ML estimates for real and hypothetical materials.

ML-r2SCAN meta-GGA run on a-SiO₂/a-HfO₂ interface with Mo–Pb oxide interlayer (cation ratio 75:25) (remark: a learned potential made the glass; this method failed a lab check; the HfO2 is largely crystalline) finished: threshold shift = -0.473 V
ML-r2SCAN meta-GGA run on monoclinic Mg₂Sc₁₅Ga₂ (Pm) finished: plasma frequency = 1.14 eV
ML-r2SCAN+rVV10 run on monoclinic Hg₂GaSe₃I (P2₁) finished: shear modulus = 11.8 GPa
ML-GGA-PBEsol run on Sc2Al4InNi7 (C2) finished: predicted band gap = 0.00 eV
ML-r2SCAN meta-GGA run on Mn2PtAu (Pmc21) finished: formation energy = -0.50 eV per atom
ML-r2SCAN with HSE06 band edges run on orthorhombic Ba₃Ti₂O₇ (Fmm2), vanadium atom occupying a Ti lattice site, in the growth regime where the defect forms most readily (remark: further charges may be stable) finished: formation energy with Fermi level in mid gap = -0.18 eV
ML-r2SCAN+rVV10 run on Au (111)/FeSi-structured CoSi (001) (remark: this method failed a lab check) finished: work of separation = 2.49 J/m²
ML-r2SCAN+D4 run on rhombohedral Bi₂TeS₂ (R3m) finished: predicted band gap = 1.04 eV